ML estimates for real and hypothetical materials (not simulated directly)

Calculations on CrZrTaS6 (space group P4_2nm) (temp. 300 K) with ML-r²SCAN+U yield a κ_lat without phonon-isotope scattering of 4.7 W/m-K.

With ML-r²SCAN+rVV10, we obtain for P4/nmm BaHCl(101) on P-43m Cu3VS4(110) (remark: this method failed a lab check) a work of separation W_sep of 0.79 J/m^2.